ML-r²SCAN+U gives lithium nickel oxide (Li4Ni9O11) (No. 37) (for T = 300 K) an isotopically pure lattice thermal conductivity of 13 W/m·K. ML-r²SCAN+rVV10 gives the (10-110) surface of copper sulfide (CuS2) (No. 166) a γ_surf of 0.4 J/m2.